In place of calculations or measurements, all entries below give a machine-learned model's estimate of what the named method would yield. Some random noise has been added.

The estimated r2SCAN meta-GGA data give the dopant segregation energy (best interface site relative to the semiconductor interior, negative if the interface is preferred) for a single P atom replacing Ge in the interfacial region of TaSi2/Ge(110) (remark: an idealized interface) as -1.7 eV.
Estimated r2SCAN meta-GGA segregation energy (best interface site versus semiconductor bulk, negative values favour pile-up) for the Zn_i defect located at the Si(001)/amorphous Y2O3 boundary (remark: an idealized interface; a learned potential made the glass): -0.9 eV.
Our estimated r2SCAN meta-GGA estimate of the segregation energy (minimum dopant energy over interface sites minus its energy within the semiconductor) for the Er/Si(001) heterointerface hosting a single B interstitial (remark: an idealized interface) is -4.24 eV.
For Au at an interstitial site at the interface of ScNiSi (relaxed from COD 1523283) on Si(001) (remark: an idealized interface), we find the estimated r2SCAN meta-GGA interfacial segregation energy to be -2.7 eV.
The segregation energy (final minus initial energy as the dopant leaves the semiconductor interior for the best interface site) obtained with estimated r2SCAN meta-GGA for interstitial Sc at an interface site in the Ta/Si(110) stack (remark: an idealized interface) is about -2.1 eV.
If estimated r2SCAN meta-GGA is used for the Mn_i defect at the Si(001) face beneath a layer of MoN (remark: an idealized interface), the resulting solute segregation energy (energy with the dopant at its preferred interface site less that with it in the semiconductor) is -0.83 eV.
Within the estimated r2SCAN meta-GGA approximation, the solute segregation energy (energy with the dopant at its preferred interface site less that with it in the semiconductor) for a single Sn atom replacing Si sitting between the ZrSi2 film and the SiGe(110) surface (remark: an idealized interface) takes the value about -0.3 eV.
Here the segregation energy per atom (most stable interface position minus a position inside the semiconductor) for the Mn_i defect at the junction of NbSi2 and SiGe(001) (remark: an idealized interface) is given by estimated r2SCAN meta-GGA as -3.6 eV.
For the solute segregation energy (energy with the dopant at its preferred interface site less that with it in the semiconductor) for the O interstitial at the interface between NbPtSi (relaxed from COD 1522281) and Si(001) (remark: an idealized interface), the estimated r2SCAN meta-GGA value is about -0.3 eV.
Going by estimated r2SCAN meta-GGA, the segregation energy (best interface site versus semiconductor bulk, negative values favour pile-up) for a substitutional Be atom sitting between the Ni3Sb film and the Si(001) surface (remark: an idealized interface) should be about -1.64 eV.
The predicted interfacial segregation energy for S occupying one Ge site located at the Ge(001)/AuZn boundary (remark: an idealized interface), using estimated r2SCAN meta-GGA, is -2.3 eV.
Here the segregation energy per dopant atom for Al at an interstitial site at the interface that SiGe(110) forms with Ni2Si (Co2Si type) (remark: an idealized interface) is given by estimated r2SCAN meta-GGA as -2.8 eV.
At the estimated r2SCAN meta-GGA level, the minimum segregation energy (interface minus semiconductor interior, at the most favourable site) for one Zn atom in place of a host Si atom at the junction of Yb (fcc) and Si(110) (remark: an idealized interface) is -1.7 eV.
The short answer is that the estimated r2SCAN meta-GGA energy of segregation (dopant at the optimal interface site minus dopant in the semiconductor) for interstitial Pd located at the Si(110)/ScGe boundary (remark: an idealized interface) is -1.94 eV.
For interstitial Pd at the Si(110) face beneath a layer of Nb3Pt (remark: an idealized interface), the bulk-to-interface transfer energy (dopant energy at the best interface site minus that in the semiconductor) expected from estimated r2SCAN meta-GGA is about -2.04 eV.
The estimated r2SCAN meta-GGA data give the segregation energy (dopant energy at the best interface site minus that inside the semiconductor) for one Cu atom in an interstitial position in the interfacial region of amorphous Ga0.9Al0.1O1.5/Si(001) (remark: an idealized interface; a learned potential made the glass) as about -0.20 eV.
[estimated r2SCAN meta-GGA] The segregation energy per atom (most stable interface position minus a position inside the semiconductor) for one Pt atom in an interstitial position in the interfacial region of amorphous Hf0.5Zr0.5O1.45N0.36/Si(001) (remark: an idealized interface; a learned potential made the glass) is -0.91 eV.
